Surrogate-model predictions

Compound; Symmetry; System; Functional; Result
diamond-cubic Ge; Fd-3m; Sb on Ge's site next to interstitial Co; estimated HSE06; binding energy (positive if they attract) (Fermi level at mid-gap) -0.35 eV
alpha-BeO; -; Cr_i–B_Be pair; estimated HSE06; binding energy (positive if they attract) (B_Be(-1) + Cr_i(-1) → B_Be–Cr_i(-2)) 3.09 eV
θ-Al2O3; C2/m; interstitial Mn next to interstitial Ni; ML-estimated HSE06; binding energy (positive if they attract) (Mn_i(-1) + Ni_i(0) → Mn_i–Ni_i(-1)) 0.71 eV
cubic BAs; -; Ga_B–F_As pair; surrogate HSE06; binding energy (positive if they attract) (between neutral defects) 1.31 eV
4H-SiC; P63mc; Ga on C's site next to Mg on Si's site; ML-estimated HSE06; binding energy (positive if they attract) (Ga_C(+1) + Mg_Si(0) → Ga_C–Mg_Si(+1)) 2.29 eV
baddeleyite (ZrO2); -; O_i–Ga_Zr pair; surrogate HSE06; binding energy (positive if they attract) (Ga_Zr(-1) + O_i(+1) → Ga_Zr–O_i(0)) 0.96 eV
2H-AlN; -; N_i–Li_Al pair; ML-HSE06; binding energy (positive if they attract) (Li_Al(0) + N_i(+1) → Li_Al–N_i(+1)) 2.88 eV
cubic CdTe; -; Si_Te–Si_Cd pair; ML-HSE06; binding energy (positive if they attract) (between neutral defects) 2.97 eV